compound & symmetry & theory & predicted band gap [eV] \\
\hline
triclinic BaTiO$_{4}$ & No. 2 & ML-r²SCAN+rVV10 & 3.18 \\
tetragonal TiTa$_{5}$Mn$_{4}$ & No. 123 & ML-r2SCAN & 0.00 \\